compound  method  remark  result
KTaO3/Sr0.5Ca0.5Sn0.25Ti0.75O3 heterostructure on a (001) PrScO3 substrate  an ML model of a dielectric-dependent hybrid + SOC  this method failed a lab check  valence band offset ΔEv (positive if lower in Sr0.5Ca0.5Sn0.25Ti0.75O3) -0.03 eV
SrSnO3/SrHf0.25Sn0.75O3 on GdScO3(001)  an ML model of a dielectric-dependent hybrid + SOC  this method failed a lab check  valence band offset ΔEv (positive if lower in SrHf0.25Sn0.75O3) -0.03 eV
KNbO3/KTa0.25Nb0.75O3 on SrTiO3(001)  an ML model of a dielectric-dependent hybrid + SOC  this method failed a lab check  valence band offset ΔEv (positive if lower in KTa0.25Nb0.75O3) 0.05 eV
Bi0.5La0.5ScO3/CaSnO3 heterostructure on a (001) KTa0.25Nb0.75O3 substrate  an ML model of a dielectric-dependent hybrid + SOC  this method failed a lab check  valence band offset ΔEv (positive if lower in CaSnO3) 1.63 eV
SrHfO3/BaGe0.75Ti0.25O3 heterostructure on a (001) La0.5Y0.5ScO3 substrate  an ML model of a dielectric-dependent hybrid + SOC  this method failed a lab check  valence band offset ΔEv (positive if lower in BaTi0.25Ge0.75O3) -0.64 eV
Sr0.5Ba0.5TiO3/LaScO3 heterostructure on a (001) Ba0.5Sr0.5ZrO3 substrate  an ML model of a dielectric-dependent hybrid + SOC  this method failed a lab check  valence band offset ΔEv (positive if lower in LaScO3) 0.52 eV
PbSnO3/PbZr0.75Ti0.25O3 on SrZr0.25Sn0.75O3(001)  an ML model of a dielectric-dependent hybrid + SOC  this method failed a lab check  valence band offset ΔEv (positive if lower in PbZr0.75Ti0.25O3) -0.34 eV
Ba0.5Pb0.5Sn0.5Ti0.5O3/SrZrO3 heterostructure on a (001) Ba0.5Ca0.5Zr0.5Hf0.5O3 substrate  an ML model of a dielectric-dependent hybrid + SOC  this method failed a lab check  valence band offset ΔEv (positive if lower in SrZrO3) 0.76 eV
KSb0.5Ta0.5O3/CaTi0.25Zr0.75O3 heterostructure on a (001) LSAT substrate  an ML model of a dielectric-dependent hybrid + SOC  this method failed a lab check  valence band offset ΔEv (positive if lower in CaZr0.75Ti0.25O3) -0.49 eV
PbHfO3/SrTiO3 on SrTiO3(001)  an ML model of a dielectric-dependent hybrid + SOC  this method failed a lab check  valence band offset ΔEv (positive if lower in SrTiO3) 0.65 eV
CaGe0.5Zr0.5O3/PbTiO3 heterostructure on a (001) SrTiO3 substrate  an ML model of a dielectric-dependent hybrid + SOC  this method failed a lab check  valence band offset ΔEv (positive if lower in PbTiO3) -1.74 eV
BiScO3/NaTaO3 heterostructure on a (001) KTa0.25Nb0.75O3 substrate  an ML model of a dielectric-dependent hybrid + SOC  this method failed a lab check  valence band offset ΔEv (positive if lower in NaTaO3) 0.82 eV
SrZrO3/YLu0.25In0.75O3 heterostructure on a (001) PbTiO3 substrate  an ML model of a dielectric-dependent hybrid + SOC  this method failed a lab check  valence band offset ΔEv (positive if lower in YIn0.75Lu0.25O3) -0.77 eV
BaSnO3/Sr0.5Pb0.5Sn0.75Ti0.25O3 heterostructure on a (001) BaHf0.5Ge0.5O3 substrate  an ML model of a dielectric-dependent hybrid + SOC  this method failed a lab check  valence band offset ΔEv (positive if lower in Sr0.5Pb0.5Sn0.75Ti0.25O3) -1.19 eV
β-Al0.25In0.25Ga1.5O3/β-Al0.75Ga1.25O3 on β-Al0.75Ga1.25O3(−201)  an ML model of a dielectric-dependent hybrid + SOC  this method failed a lab check  valence band offset ΔEv (positive if lower in β-Al0.75Ga1.25O3) 0.30 eV
β-Al0.5In0.25Ga1.25O3/β-Ga1.25Al0.75O3 heterostructure on a (010) β-Al0.25In0.25Ga1.5O3 substrate  an ML model of a dielectric-dependent hybrid + SOC  this method failed a lab check  valence band offset ΔEv (positive if lower in β-Al0.75Ga1.25O3) 0.06 eV
PbSnO3/LaIn0.5Al0.5O3 heterostructure on a (001) SrTiO3 substrate  an ML model of a dielectric-dependent hybrid + SOC  this method failed a lab check  valence band offset ΔEv (positive if lower in LaAl0.5In0.5O3) 0.76 eV
SrSn0.5Zr0.5O3/BaSn0.5Hf0.5O3 heterostructure on a (001) SrZr0.5Hf0.5O3 substrate  an ML model of a dielectric-dependent hybrid + SOC  this method failed a lab check  valence band offset ΔEv (positive if lower in BaHf0.5Sn0.5O3) -0.12 eV
Bi0.5La0.5InO3/SrTi0.25Hf0.75O3 heterostructure on a (001) NaTaO3 substrate  an ML model of a dielectric-dependent hybrid + SOC  this method failed a lab check  valence band offset ΔEv (positive if lower in SrHf0.75Ti0.25O3) 1.14 eV
β-Ga0.75Al1.25O3/β-Al0.75In0.5Ga0.75O3 heterostructure on a (010) β-AlGaO3 substrate  an ML model of a dielectric-dependent hybrid + SOC  this method failed a lab check  valence band offset ΔEv (positive if lower in β-Al0.75In0.5Ga0.75O3) -0.19 eV
PbTi0.25Zr0.75O3/Sr0.5Ba0.5ZrO3 heterostructure on a (001) AgTa0.75Nb0.25O3 substrate  an ML model of a dielectric-dependent hybrid + SOC  this method failed a lab check  valence band offset ΔEv (positive if lower in Ba0.5Sr0.5ZrO3) 1.32 eV
β-Al1.5In0.25Ga0.25O3/β-Al1.25Ga0.75O3 on β-Al0.5Ga1.5O3(−201)  an ML model of a dielectric-dependent hybrid + SOC  this method failed a lab check  valence band offset ΔEv (positive if lower in β-Al1.25Ga0.75O3) 0.16 eV
Ba0.5Ca0.5Sn0.5Ti0.5O3/Pb0.5Ca0.5TiO3 heterostructure on a (001) BiSc0.5In0.5O3 substrate  an ML model of a dielectric-dependent hybrid + SOC  this method failed a lab check  valence band offset ΔEv (positive if lower in Ca0.5Pb0.5TiO3) -1.43 eV
Sr0.5Ba0.5ZrO3/Ba0.5Ca0.5Hf0.75Ge0.25O3 heterostructure on a (001) LaScO3 substrate  an ML model of a dielectric-dependent hybrid + SOC  this method failed a lab check  valence band offset ΔEv (positive if lower in Ba0.5Ca0.5Hf0.75Ge0.25O3) -0.03 eV